Surrogate-model predictions for possibly hypothetical materials (not simulated directly):

With ML-r²SCAN+rVV10 with HSE06 band edges, we obtain for the YScO3(100) (Pnma)/CaAl4O7(100) (C2/c) interface a VBO (YScO3 − CaAl4O7) of 0.48 eV.
With ML-r²SCAN+rVV10 with HSE06 band edges, we obtain for the ZnS(110) (F-43m)/Bi2S3(100) (Pnma) interface a VBO (ZnS − Bi2S3) of 0.11 eV.
With ML-r²SCAN+rVV10 with HSE06 band edges, we obtain for the AgInO2(01-12) (R-3m)/InSe(0001) (P63/mmc) interface a VBO (AgInO2 − InSe) of -0.16 eV.
Calculations on the AgScO2(0001) (R-3m)/MnF2(100) (P42/mnm) interface, coincidence cell 2 with ML-r²SCAN+rVV10 with HSE06 band edges yield a VBO (AgScO2 − MnF2) of 2.10 eV.
Calculations on the Cu2MgSiS4(010) (Pmn21)/GeS(100) (Pnma) interface with ML-r²SCAN+rVV10 with HSE06 band edges yield a VBO (Cu2MgSiS4 − GeS) of -0.62 eV.
Calculations on the Si3Ge(110) (P-4m2) [diamond structure (100)]/CuInSe2(110) (I-42d) interface with ML-r²SCAN+rVV10 with HSE06 band edges yield a VBO (Si3Ge − CuInSe2) of 0.45 eV.
With ML-r²SCAN+rVV10 with HSE06 band edges, we obtain for the SrZn2As2(0001) (P-3m1)/AgI(110) (F-43m) interface, coincidence cell 3 a VBO (SrZn2As2 − AgI) of 0.99 eV.
With ML-r²SCAN+rVV10 with HSE06 band edges, we obtain for the Al4C3(0001) (R-3m)/ZnF2(101) (P42/mnm) interface a VBO (Al4C3 − ZnF2) of 4.59 eV.
With ML-r²SCAN+rVV10 with HSE06 band edges, we obtain for the AlP(110) (F-43m)/Cu3NbSe4(110) (P-43m) interface a VBO (AlP − Cu3NbSe4) of -0.33 eV.
With ML-r²SCAN+rVV10 with HSE06 band edges, we obtain for F-43m ZnTe(100) on I-43m Ca4Ga6O13(100) a VBO (ZnTe − Ca4Ga6O13) of 2.70 eV.
Calculations on the SiC2N4(111) (Pn-3m)/FeP2(010) (Pnnm) interface with ML-r²SCAN+rVV10 with HSE06 band edges yield a VBO (SiC2N4 − FeP2) of -1.38 eV.
Calculations on the RuTe2(111) (Pa-3)/GaSe(0001) (P63/mmc) interface with ML-r²SCAN+rVV10 with HSE06 band edges yield a VBO (RuTe2 − GaSe) of -0.26 eV.
With ML-r²SCAN+rVV10 with HSE06 band edges, we obtain for I4mm Pb2ZrTiO6(110) [perovskite (100)] on P63/mmc WSe2(0001) a VBO (Pb2ZrTiO6 − WSe2) of -0.54 eV.
Calculations on the Cu2ZnSiS4(010) (Pmn21)/Bi2Ti4O11(100) (C2/c) interface with ML-r²SCAN+rVV10 with HSE06 band edges yield a VBO (Cu2ZnSiS4 − Bi2Ti4O11) of 1.80 eV.
With ML-r²SCAN+rVV10 with HSE06 band edges, we obtain for the GaP(110) (F-43m)/RbTmS2(0001) (R-3m) interface (remark: 4f levels left out) a VBO (GaP − RbTmS2) of -1.33 eV.
Calculations on the Te(10-10) (P3121)/BaH2(001) (Pnma) interface with ML-r²SCAN+rVV10 with HSE06 band edges yield a VBO (Te − BaH2) of 1.28 eV.
Calculations on Fm-3m SrCl2(110) on Pnna GeAsSe(001) with ML-r²SCAN+rVV10 with HSE06 band edges yield a VBO (SrCl2 − GeAsSe) of -1.30 eV.
With ML-r²SCAN+rVV10 with HSE06 band edges, we obtain for the Sm2O2Se(01-11) (P-3m1)/SnO2(110) (P42/mnm) interface, coincidence cell 2 (remark: 4f levels left out) a VBO (Sm2O2Se − SnO2) of 2.72 eV.
With ML-r²SCAN+rVV10 with HSE06 band edges, we obtain for the PbI2(0001) (P63mc) [4H polytype]/CdZnTe2(100) (P-4m2) [zincblende (110)] interface, coincidence cell 2 a VBO (PbI2 − CdZnTe2) of -1.30 eV.
Calculations on the BeS(110) (F-43m)/Si3Ge(112) (P-4m2) [diamond structure (110)] interface with ML-r²SCAN+rVV10 with HSE06 band edges yield a VBO (BeS − Si3Ge) of -2.34 eV.
With ML-r²SCAN+rVV10 with HSE06 band edges, we obtain for F-43m YPtSb(100) on Pm-3m RbCaF3(110) a VBO (YPtSb − RbCaF3) of 6.63 eV.
Calculations on Ibam Ba2ZnAs2(010) on Pna21 LiB3O5(210) with ML-r²SCAN+rVV10 with HSE06 band edges yield a VBO (Ba2ZnAs2 − LiB3O5) of 5.25 eV.
Calculations on the K2O(111) (Fm-3m)/OsAs2(001) (Pnnm) interface with ML-r²SCAN+rVV10 with HSE06 band edges yield a VBO (K2O − OsAs2) of -0.40 eV.
With ML-r²SCAN+rVV10 with HSE06 band edges, we obtain for the BeS(110) (F-43m)/CuBr(110) (F-43m) interface a VBO (BeS − CuBr) of -1.34 eV.